Surrogate-model predictions

Task: estimate the ML-estimated HSE06 result for a defect pair of Fe substituting for B and Cu substituting for B in zinc-blende BN.
Answer: complex binding energy ((Cu_B–Fe_B)[3−] formed from Cu_B[2−] + Fe_B[−], isolated defects minus complex) -0.91 eV

Task: estimate the ML-HSE06 result for a vacancy of Zr next to a vacancy of Zr in monoclinic ZrO2 in P21/c.
Answer: complex binding energy ((V_Zr–V_Zr)[2−] formed from V_Zr[−] + V_Zr[−], isolated defects minus complex) 1.49 eV

Task: estimate the ML-estimated HSE06 result for interstitial Cr next to interstitial Ni in 4H-SiC in P63mc.
Answer: complex binding energy ((Cr_i–Ni_i)[+] formed from Cr_i[+] + Ni_i[0], isolated defects minus complex) 0.78 eV

Task: estimate the ML-HSE06 result for a defect pair of Co in an interstitial position and Ga substituting for In in c-In2O3.
Answer: complex binding energy ((Ga_In–Co_i)[3+] formed from Ga_In[0] + Co_i[3+], isolated defects minus complex) 0.56 eV

Task: estimate the ML-predicted HSE06 result for As on Ge's site next to interstitial vanadium (V, which isn't a vacancy) in rutile GeO2 in P42/mnm.
Answer: complex binding energy ((As_Ge–vanadium_i)[+] formed from As_Ge[+] + vanadium_i[0], isolated defects minus complex) 1.1 eV

Q: What does estimated HSE06 give for La on Ga's site next to a vacancy of Zn in InGaZnO4 in P2/m (an ordered alloy)?
A: The complex binding energy (neutral defects, isolated defects minus complex) is 0.99 eV.

Task: estimate the surrogate HSE06 result for a defect pair of Mn in an interstitial position and a substitutional P atom in Si.
Answer: complex binding energy (neutral defects, isolated defects minus complex) 0.38 eV

Task: estimate the ML-HSE06 result for a defect pair of Pt substituting for Si and P substituting for Ge in zinc-blende SiGe (chemically ordered alloy).
Answer: complex binding energy (Fermi energy at the valence band edge, isolated defects minus complex) 0.32 eV

Task: estimate the ML-predicted HSE06 result for a defect pair of Na in an interstitial position and Cl substituting for Se in 2H-WSe2.
Answer: complex binding energy (Fermi energy at mid-gap, isolated defects minus complex) -0.36 eV

Task: estimate the surrogate HSE06 result for a defect pair of Sn substituting for Zn and N substituting for Se in ZnSe.
Answer: complex binding energy (Fermi energy at the conduction band edge, isolated defects minus complex) 0.53 eV

Q: What does ML-HSE06 give for a defect pair of Na in an interstitial position and Al substituting for Si in hafnon (HfSiO4)?
A: The complex binding energy ((Al_Si–Na_i)[0] formed from Al_Si[−] + Na_i[+], isolated defects minus complex) is 0.6 eV.

Task: estimate the ML-HSE06 result for a defect pair of Sc substituting for Si and Sb substituting for Si in low quartz (SiO2).
Answer: complex binding energy ((Sb_Si–Sc_Si)[0] formed from Sb_Si[+] + Sc_Si[−], isolated defects minus complex) 1.13 eV

Task: estimate the ML-HSE06 result for In on La's site next to interstitial Cl in hexagonal La2O3 in P-3m1.
Answer: complex binding energy (Fermi energy at the conduction band edge, isolated defects minus complex) 0.42 eV

Task: estimate the estimated HSE06 result for a defect pair of N in an interstitial position and Se substituting for O in cubic Sc2O3.
Answer: complex binding energy ((Se_O–N_i)[2−] formed from Se_O[0] + N_i[2−], isolated defects minus complex) 0.22 eV

Q: What does ML-estimated HSE06 give for a defect pair of C substituting for Hf and Br substituting for O in monoclinic HfO2?
A: The complex binding energy ((Br_O–C_Hf)[5+] formed from Br_O[3+] + C_Hf[2+], isolated defects minus complex) is 1.83 eV.

Q: What does surrogate HSE06 give for Ti on Al's site next to interstitial F in alpha-Al2O3 in R-3c?
A: The complex binding energy ((Ti_Al–F_i)[0] formed from Ti_Al[+] + F_i[−], isolated defects minus complex) is 1.1 eV.

Task: estimate the ML-estimated HSE06 result for C on P's site next to Ge on In's site in zinc-blende InP in F-43m.
Answer: complex binding energy ((C_P–Ge_In)[0] formed from C_P[−] + Ge_In[+], isolated defects minus complex) 0.47 eV

Task: estimate the surrogate HSE06 result for a defect pair of C in an interstitial position and Ga substituting for N in sinoite (Si2N2O).
Answer: complex binding energy ((Ga_N–C_i)[2−] formed from Ga_N[−] + C_i[−], isolated defects minus complex) 1.27 eV

Task: estimate the ML-predicted HSE06 result for a defect pair of Ge substituting for Ti and Ga substituting for O in anatase TiO2.
Answer: complex binding energy (Fermi energy at mid-gap, isolated defects minus complex) 0.54 eV

Task: estimate the ML-HSE06 result for a defect pair of an O monovacancy and Li substituting for Zr in HfZrO4 in Pc, no. 7 (chemically ordered alloy).
Answer: complex binding energy ((Li_Zr–V_O)[−] formed from Li_Zr[3−] + V_O[2+], isolated defects minus complex) 2.2 eV

Q: What does estimated HSE06 give for a defect pair of F substituting for As and Al substituting for Ga in GaAs?
A: The complex binding energy ((Al_Ga–F_As)[0] formed from Al_Ga[0] + F_As[0], isolated defects minus complex) is 0.57 eV.

Q: What does surrogate HSE06 give for O on Mg's site next to interstitial Cl in MgO in Fm-3m?
A: The complex binding energy (neutral defects, isolated defects minus complex) is 2.74 eV.

Task: estimate the surrogate HSE06 result for Mo on Ga's site next to Zr on Ga's site in beta-Ga2O3 in C2/m.
Answer: complex binding energy ((Mo_Ga–Zr_Ga)[2+] formed from Mo_Ga[+] + Zr_Ga[+], isolated defects minus complex) -0.3 eV

Q: What does ML-predicted HSE06 give for a defect pair of Cl in an interstitial position and I substituting for O in α-SnO in P4/nmm, no. 129?
A: The complex binding energy (Fermi energy at the conduction band edge, isolated defects minus complex) is 0.43 eV.

Q: What does surrogate HSE06 give for a defect pair of interstitial Si and Ga substituting for N in β-Si3N4?
A: The complex binding energy ((Ga_N–Si_i)[3+] formed from Ga_N[+] + Si_i[2+], isolated defects minus complex) is 0.68 eV.

Task: estimate the ML-predicted HSE06 result for a defect pair of Li in an interstitial position and Co in an interstitial position in GaP.
Answer: complex binding energy ((Co_i–Li_i)[0] formed from Co_i[−] + Li_i[+], isolated defects minus complex) 0.61 eV

Task: estimate the surrogate HSE06 result for a defect pair of Mo substituting for Ga and Fe substituting for Ga in GaN.
Answer: complex binding energy (neutral defects, isolated defects minus complex) 0.48 eV

Task: estimate the ML-estimated HSE06 result for Ru on C's site next to interstitial N in C in Fd-3m.
Answer: complex binding energy (neutral defects, isolated defects minus complex) 3.57 eV

Q: What does ML-estimated HSE06 give for a defect pair of vanadium in an interstitial position and a substitutional Bi atom in Ge?
A: The complex binding energy ((Bi_Ge–vanadium_i)[+] formed from Bi_Ge[+] + vanadium_i[0], isolated defects minus complex) is 0.23 eV.

Q: What does surrogate HSE06 give for a defect pair of W substituting for Sn and Sc substituting for Sn in rutile SnO2?
A: The complex binding energy (neutral defects, isolated defects minus complex) is 2.69 eV.

Task: estimate the estimated HSE06 result for a defect pair of interstitial N and Mg substituting for Al in AlN.
Answer: complex binding energy ((Mg_Al–N_i)[0] formed from Mg_Al[−] + N_i[+], isolated defects minus complex) 1.02 eV

Task: estimate the ML-predicted HSE06 result for a defect pair of Nb substituting for Zn and Cl substituting for S in zinc-blende ZnS in F-43m, no. 216.
Answer: complex binding energy ((Cl_S–Nb_Zn)[2+] formed from Cl_S[+] + Nb_Zn[+], isolated defects minus complex) -0.38 eV